Properties predicted by machine learning for known or invented materials:

With ML-evGW0, we obtain for TeMoO₆ in Pm a predicted bandgap energy of 3.73 eV.